Regarding EuCa3P3, its ML-estimated phonon thermal conductivity is 1.5 W/(m K).